Compound  Symmetry  Theory  Estimated band gap [eV]
ordered Rb$_2$SiTe$_{2.5}$Se$_{0.5}$  P-1, #2  ML-HSE06  2.30
ZrSn$_2$N$_2$O$_9$  C2/m, #12  ML-HSE06  3.56
LiPbYIrO$_6$  P2$_1$, #4  ML-HSE06  1.27
Na3Sr2PaTe6  C2/m  ML-HSE06  2.12
LaRhIr$_2$Al$_4$  R-3m, #166  ML-HSE06  0.00
BaMn2SnO6  Cmcm  ML-HSE06  3.32
Ba2AgMg3  P63/mmc  ML-HSE06  0.00
CsReH$_2$Br$_8$  C2/m, #12  ML-HSE06  0.36
Na$_{12}$PbBe$_5$Ge$_6$Se$_{24}$  P1, #1  ML-HSEsol  2.60
Rb$_2$SrTa$_2$O$_7$  I4/mmm, #139  ML-G0W0 with spin-orbit coupling  4.18
NbSbO5  C2/c  ML-HSE06  3.85
KNa$_2$LiBeHgS$_4$  P2$_1$2$_1$2$_1$, #19  ML-HSE06  3.08